Within ML-r2SCAN, monoclinic CsInH₃ in C2/m is found to have a me* (DOS) of 1.17 m_e.

Within ML-r²SCAN+rVV10, rhombohedral CdPb₃Br₈ in R3̄m is found to have a me* (DOS) of 0.64 m_e.

triclinic Cu₂MnTaO₆ in P1 was studied in ML-r²SCAN+U, where its me* (DOS) equals 3.4 m_e.

Within ML-r²SCAN+rVV10, triclinic Sn₁₄H₄As₁₂ in P1̄ is found to have a me* (DOS) of 0.71 m_e.

Within ML-r²SCAN+U+rVV10, orthorhombic Fr₂VBr₆ in Immm is found to have a me* (DOS) of 2.33 m_e.

triclinic CsMn₄Cl₉ in P1̄ was studied in ML-r²SCAN+U+rVV10, where its me* (DOS) equals 6.3 m_e.

orthorhombic TeWSe₂S₂ in Pnn2 was studied in ML-r²SCAN+rVV10, where its me* (DOS) equals 1.46 m_e.

Within ML-r2SCAN, orthorhombic Zr₂NpN₄ in Pbam is found to have a me* (DOS) of 1.23 m_e.